Estimated by a model fitted to DFT

Calculations on F on Si's site next to interstitial Fe in 4H-SiC (space group P63mc) with ML-estimated HSE yield an E$_b$ for ($\mathrm{F_{Si}}$-$\mathrm{Fe_{i}}$)$^{2+}$ from $\mathrm{F_{Si}}^{1+}$ + $\mathrm{Fe_{i}}^{1+}$ (energy cost of separating the pair) of 1.02 eV. Calculations on a sodium–fluorine defect pair ($\mathrm{Na_{i}}$–$\mathrm{F_{O}}$) in polar orthorhombic HfO$_2$ (space group Pca2$_1$) with ML-predicted HSE yield an E$_b$ for ($\mathrm{F_{O}}$-$\mathrm{Na_{i}}$)$^{0}$ from $\mathrm{F_{O}}^{1-}$ + $\mathrm{Na_{i}}^{1+}$ (energy cost of separating the pair) of 0.57 eV.